These calculated values have been blurred a little, so none is exact

m-HfO2, one H atom in an interstitial position and substitutional N on the O site on neighbouring sites; approximate HSE06; ε(0/-2) above the valence band maximum: 4.18 eV